Output of a DFT surrogate

Calculations on the La-Al-Pd-Rh compound La2Al3Pd4Rh2 [Imm2] with ML-r²SCAN yield a formation enthalpy of -0.9 eV per atom.

Calculations on LiTlHfF6 [P-31c] with ML-HSE yield a predicted band-gap energy of 6.6 eV.

Calculations on Mg26Se64Ba10 glass with ML-r2SCAN+rVV10 (remark: a learned potential made the glass) yield a mass density ρ_m of 4.3 g/cc.

With ML-r²SCAN, we obtain for a (001)-oriented surface of W-Rh compound WRh [Pmma] a work function φ of 4.9 eV.

With ML-r²SCAN, we obtain for the Ba-Ga-Al compound BaGaAl [P-6m2] a G-modulus of 28 GPa.

Calculations on a Ta(110)/rock salt-structured VN(001) stack with ML-r2SCAN+rVV10 (remark: this method failed a lab check) yield a W_sep of 3.2 J m-2.

With ML-r²SCAN, we obtain for Au2CuAl [Cm] a formation enthalpy of -0.2 eV per atom.

Calculations on the silver zinc gallium telluride AgZnGaTe3 [Cm] with ML-r2SCAN+rVV10 (remark: without LO-TO splitting) yield an ω_max(Γ) of 220 cm^-1.